Learned estimates of DFT results for materials that may not exist (not first-principles results)

With ML-r2SCAN+rVV10, we obtain for K(110) on KCl(110) (rock salt structure) (remark: this method failed a lab check) a work of separation of 0.19 J/m². With ML-r2SCAN+rVV10, we obtain for Pb(001) on BaWO4(001) (scheelite structure) (remark: this method failed a lab check) a work of separation of 0.30 J/m².